Predictions of a model fitted to DFT for materials that may not exist (not calculations)

## tetragonal Y2Mg4Ni3Pt27 (I-42m, No. 121)
ML-DFT-r2SCAN results
imaginary part of the interband dielectric function at 0.75 eV: 79

## monoclinic CaZr3Zn4In4Pt4 (C2, No. 5)
ML-DFT-r2SCAN results
reflectance at 650 nm: 54 %

## tetragonal CeVMo3O4 (P-4, No. 81)
ML-DFT-r2SCAN results
Fermi-level spin polarization magnitude: 1 %

## trigonal Fe4V2O9 (P-3c1, No. 165)
ML-r²SCAN+U results
hole DOS effective mass: 11 m_0

## BaCu2Se2(001)/tungsten disulfide (0001)
ML-r²SCAN+rVV10 results
shortest nearest-neighbour distance across the interface: 2.3 Å

## triclinic BaY2Pt2O7F2 (P-1, No. 2)
ML-DFT-r2SCAN results
electronic dipole polarizability: 25 Å³ per formula unit

## Ca3LaMn4Zr12 (Im-3m)
ML-r²SCAN+U results
electronic DOS g(EF): 0.8 per eV per atom

## monoclinic Sb3BCrS7(10-1) surface (P21, No. 4)
ML-DFT-r2SCAN results
estimated surface gap: 0.8 eV

## B-Hf-Ti-O glass (cation ratio B:Hf:Ti = 49:40:11)
ML-r²SCAN+rVV10 results
remark: a learned potential made the glass
avg. bond length: 1.85 Å

## Cs7Ga3Cu2Sb8 (P42/mnm)
ML-r²SCAN+rVV10 results
volume: 38 Å3/atom

## trigonal CrInAsS3O3 (P-3m1, No. 164), calculated at 300 K
ML-r²SCAN+U results
percent of lattice heat conduction due to interband phonon tunneling: 6

## triclinic Tc3Sb4AsS3 (P1, No. 1)
ML-r²SCAN+rVV10 results
F_vib(1000 K): -344 meV atom⁻¹